Estimated by a model fitted to DFT

1. m-HfO2, S-Ni pair (S_O–Ni_i): surrogate HSE06 hybrid DFT (remark: shallow levels aren't counted) trap level E_t − E_v (−1/0) 5.28 eV
2. 4H-SiC (P63mc), Mg on Si's site next to interstitial Fe: ML-estimated HSE06 hybrid DFT (remark: shallow levels aren't counted) trap level E_t − E_v (+1/+2) 0.03 eV